Estimates from a network trained on simulations for real and hypothetical materials

Formula & Space group & Method & Threshold energy for direct absorption of 1 per micrometer [eV] \\
\hline
K6VAs3O & P2_13, No. 198 & ML-r²SCAN+rVV10 shifted to the HSE06 gap & 1.8 \\
CsCdCl3 & P-4b2, No. 117 & ML-r²SCAN+rVV10 shifted to the HSE06 gap & 4.7 \\
Cs9Rb3Ti4Cr8O24 & Pma2, No. 28 & ML-r²SCAN+U shifted to the HSE06 gap & 2.6 \\
Cd3S2BrCl & P213 & ML-r²SCAN+rVV10 shifted to the HSE06 gap & 3.2 \\
PdF2 & P2_1/c, No. 14 & ML-r²SCAN shifted to the HSE06 gap & 2.9 \\
Rb5InO4 & C2/m & ML-r²SCAN+rVV10 shifted to the HSE06 gap & 3.1 \\
La2Hf2Mn4O15 & Cm & ML-r²SCAN+U shifted to the HSE06 gap & 3.0 \\
CaSnO3 & I4/mcm, No. 140 & ML-r²SCAN shifted to the HSE06 gap & 4.4 \\